Note: every value here is a machine-learned estimate of the named method's result; none was calculated or measured. Some random noise has been added.

[ML-HSE06 hybrid DFT] The pair binding energy (neutral pair from neutral constituents, positive = bound) for Mn on the Zr site next to H on the O site in zircon-type ZrSiO4 is 1.4 eV.
Modelling the chlorine–chromium complex (Cl_{i}–Cr_{i}) in 2H-tungsten(IV) selenide (P63/mmc, hexagonal) with ML-HSE06 hybrid DFT, one finds that the binding energy (positive if they attract) (between neutral defects) is 1.2 eV.
[ML-HSE06 hybrid DFT] The association energy (positive means attraction) for neutral defects for the Zn–Nb complex (Zn(Ga)–Nb(i)) in zinc-blende gallium phosphide (F-43m) is 2.1 eV.
When the (Na_Si–Zr_Hf) defect complex in hafnon (hafnium orthosilicate) is treated with ML-HSE06 hybrid DFT, the complex binding energy (positive if bound) for neutral defects is about 0.57 eV.
This section concerns a vacancy of Ga next to Au on In's site in InGaZnO4 (P2/m, an ordered alloy), whose binding energy (positive if they attract) (between neutral defects) in ML-HSE06 hybrid DFT is 1.5 eV.
ML-HSE06 hybrid DFT puts the binding energy for neutral defects (positive means attraction) for substitutional Fe on the Si site next to an interstitial C atom in alpha-quartz SiO2 (#154) at 3.1 eV.
